These calculated values have been blurred a little, so none is exact.

In approximate r2SCAN with HSE06 band edges, the hole barrier associated with NbPd₃/Cd₂SeTe(001) (remark: this method failed its lab check) is 0.9 eV.
For the hole barrier for Ta₂Co/6H-SiC(000-1) (remark: this method failed its lab check), the approximate r2SCAN with HSE06 band edges value is about 2.0 eV.
Based on approximate r2SCAN+rVV10 with HSE06 band edges, the hole barrier for P63/mmc Ta2AlC(0001) on P42/mmc PtS(101) (remark: this method failed a lab check: a barrier's change between two metals on one substrate) is estimated at 1.1 eV.
The approximate r2SCAN with HSE06 band edges functional places the hole barrier for crystalline Ni₃Ru/Al₂O₃, interfacial oxygen 4.5 nm⁻² (remark: a learned potential made the glass; doubtful) at 2.82 eV.
For P63/mmc Cd(0001) on Fd-3m C(111) (remark: this method failed a lab check: a barrier's change between two metals on one substrate), the approximate r2SCAN+rVV10 with HSE06 band edges hole barrier is about 1.29 eV.
In this work, the hole barrier for Pd₃Pb/ZnO(000-1) (remark: this method failed its lab check) at the approximate r2SCAN with HSE06 band edges level is about 1.59 eV.
In the case of largely disordered PtTi/HfO₂, interfacial oxygen 4.5 nm⁻² (remark: a learned potential made the glass; doubtful), the hole barrier from approximate r2SCAN with HSE06 band edges is 3.8 eV.
In the approximate r2SCAN with HSE06 band edges description of HfSn/c-BN(001) (remark: this method failed its lab check), the hole barrier is 2.8 eV.
At the approximate r2SCAN+rVV10 with HSE06 band edges level, the hole barrier for the orthorhombic ScGe₂(010)/SiC(100) (F-43m) interface (remark: this method failed a lab check: a barrier's change between two metals on one substrate) is about 1.1 eV.
Approximate r2SCAN with HSE06 band edges | Tl/CdS(000-1) (remark: this method failed a lab check: a barrier's change between two contacts on one III–V crystal; this method failed a lab check: a barrier's change between two nitrides or other such compounds on Si or Ge) | hole barrier | 1.76 eV
The approximate r2SCAN with HSE06 band edges data give the hole barrier for Ir2Si on Si(111) (remark: this method failed its lab check) as about 0.3 eV.
Applied to IrO2 on GaN(10-10) (remark: this method failed its lab check), approximate r2SCAN with HSE06 band edges gives the hole barrier as about 1.68 eV.
With the approximate r2SCAN with HSE06 band edges functional, the hole barrier for Ni₅Ga₃/ZnSe(110) (remark: this method failed its lab check) works out to 1.85 eV.
The predicted hole barrier for the WC-type ZrTe(11-20)/cubic CeO₂(111) interface (remark: this method failed a lab check: a barrier's change between two metals on one substrate), using approximate r2SCAN+rVV10 with HSE06 band edges, is about 2.86 eV.
The hole barrier that approximate r2SCAN+rVV10 with HSE06 band edges assigns to the bcc W(110)/tetragonal PbTiO₃(100) interface (remark: this method failed a lab check: a barrier's change between two metals on one substrate) is about 2.3 eV.
